# Surrogate-model predictions for known or invented materials (not first-principles results)

When CuAu$_{6}$Sb$_{2}$ (C2/m) is calculated with ML-r²SCAN, the rms electron group velocity at E$_{F}$ is 8 ×10⁵ m/s.

When Fe$_{5}$O$_{6}$Zn (Immm) is calculated with ML-r²SCAN, the rms electron group velocity at E$_{F}$ is 2.6 ×10⁵ m/s.